{"compound": "Np3SnAs3Pb2O18", "space_group": "P63/m, no. 176", "method": "ML-r2SCAN+U", "formation energy [eV atom⁻¹]": -2.24}
{"compound": "Sc3TiFeP5", "space_group": "P4/nmm, no. 129", "method": "ML-r2SCAN+rVV10", "formation energy [eV atom⁻¹]": -1.27}
{"compound": "Tl3USb3S8", "space_group": "R-3m, no. 166", "method": "ML-r2SCAN+rVV10", "formation energy [eV atom⁻¹]": -0.64}
{"compound": "Cd2TeS", "space_group": "Pna21", "method": "ML-r2SCAN+rVV10", "formation energy [eV atom⁻¹]": -0.63}
{"compound": "Sn2Se3S", "space_group": "I41/acd", "method": "ML-r2SCAN+rVV10", "formation energy [eV atom⁻¹]": -0.41}
{"compound": "C9H13N3OSSn", "space_group": "P21, no. 4", "method": "ML-r2SCAN+rVV10", "formation energy [eV atom⁻¹]": -0.13}
{"compound": "ScAgSn", "space_group": "F-43m, no. 216", "method": "ML-r2SCAN", "formation energy [eV atom⁻¹]": -0.49}
{"compound": "Sc6As5P", "space_group": "P4/mmm, no. 123", "method": "ML-r2SCAN", "formation energy [eV atom⁻¹]": -1.59}
{"compound": "ordered Ag2Se0.5S0.5", "space_group": "P4mm, no. 99", "method": "ML-r2SCAN", "formation energy [eV atom⁻¹]": -0.11}
{"compound": "Cu2Sm4O9", "space_group": "C2/c, no. 15", "method": "ML-r2SCAN+U+rVV10", "formation energy [eV atom⁻¹]": -2.79}
{"compound": "C13H8BrN3O", "space_group": "P-1, no. 2", "method": "ML-r2SCAN+rVV10", "formation energy [eV atom⁻¹]": 0.03}
{"compound": "Sr2Th2GeTe3", "space_group": "I4/mmm, no. 139", "method": "ML-r2SCAN", "formation energy [eV atom⁻¹]": -1.44}
{"compound": "Li3O4", "space_group": "Cmmm, no. 65", "method": "ML-r2SCAN+U+rVV10", "formation energy [eV atom⁻¹]": -1.29}
{"compound": "ScZrN2", "space_group": "R-3m, no. 166", "method": "ML-r2SCAN+rVV10", "formation energy [eV atom⁻¹]": -2.18}
{"compound": "Ta6I13F", "space_group": "C2221, no. 20", "method": "ML-r2SCAN+rVV10", "formation energy [eV atom⁻¹]": -0.70}
{"compound": "Hf2Sn2C", "space_group": "P63/mmc, no. 194", "method": "ML-r2SCAN", "formation energy [eV atom⁻¹]": -0.58}
{"compound": "Sr4Ca3Sc12InNi2", "space_group": "R3m, no. 160", "method": "ML-r2SCAN", "formation energy [eV atom⁻¹]": -0.02}
{"compound": "V2Er5Rh", "space_group": "I4/mmm, no. 139", "method": "ML-r2SCAN", "formation energy [eV atom⁻¹]": -0.16}
{"compound": "K2WMo2O10", "space_group": "P212121", "method": "ML-r2SCAN+U+rVV10", "formation energy [eV atom⁻¹]": -2.15}
{"compound": "La3Mg34In7Pd5", "space_group": "P1, no. 1", "method": "ML-r2SCAN", "formation energy [eV atom⁻¹]": -0.30}
{"compound": "Cr3Ni11Ge3P6O36", "space_group": "Cmmm, no. 65", "method": "ML-r2SCAN+U", "formation energy [eV atom⁻¹]": -1.92}
{"compound": "Zn3Ga2Al7", "space_group": "Cmmm, no. 65", "method": "ML-r2SCAN", "formation energy [eV atom⁻¹]": 0.10}
{"compound": "Cu2Zn3O4", "space_group": "Pca21, no. 29", "method": "ML-r2SCAN", "formation energy [eV atom⁻¹]": -1.18}
{"compound": "Zn3Cr(VO4)4", "space_group": "Pm, no. 6", "method": "ML-r2SCAN+U", "formation energy [eV atom⁻¹]": -2.05}